Estimates from a network trained on simulations for known or invented materials (not calculations):

ML-r²SCAN run on CuNi23Co8 (space group P4/mmm) finished: interband contribution to ε_2 at 3 eV = 12.5
ML-r²SCAN run on Al2Zr5Hf (space group Pbam) finished: imaginary dielectric function ε_2(633 nm) = 23.3
ML-r2SCAN+rVV10 run on CsCuSiS4 (space group I4/mcm) finished: splitting between the lowest CB and the next like-spin CB = 0.09 eV
ML-r2SCAN+rVV10 run on BiAsSe4 (space group C2/m) (remark: probably metallic, and in good metals electrons carry most of the heat) finished: glass limit of κ_lat = 0.355 W/mK
ML-r²SCAN run on MnRu5Hf4 (space group P4/mmm) finished: E = 275 GPa
ML-r²SCAN run on MoTaLa4Ba2 (space group Fd-3m) finished: elastic anisotropy (universal index) = 0.62
ML-r²SCAN run on VTi4Sb2 (space group I4/mcm) finished: v_l = 5.12 km s⁻¹
ML-r²SCAN run on Pd2MgSi2 (space group C2/m) finished: spectral reflectance R(λ) at 633 nm = 52.5 %
ML-r²SCAN run on BaAg8Zn4 (space group I4/mmm) finished: v_l = 3.49 km s⁻¹
ML-r²SCAN run on GeIr2O7 (space group Pnma) finished: phonon free energy F_ph(50 K) = 77.0 meV atom⁻¹
ML-r²SCAN run on GaInZnAs2S6 (space group I-4), T/K = 300 finished: frequency ω at which the normalized cumulative κ_L reaches 50% = 31.3 cm-1
ML-r²SCAN run on AlGa3IrSr (space group Pmma) finished: reflectance R(λ_dip) = 49.6 %
ML-r2SCAN+U run on Pt2MgO6 (space group P-31m) finished: Poisson ratio = 0.303
ML-r2SCAN + SOC run on Al3RbS5 (space group P2/m) finished: spin-splitting parameter α of the valence band = 0.0000 eV Å
ML-r2SCAN+U run on V2Cu2O7 (space group Cmcm) finished: 44 component of the elastic stiffness tensor in Voigt notation = 32.1 GPa
ML-r2SCAN+U run on V3P2O8 (space group P21/c) finished: θ_CW = -301 K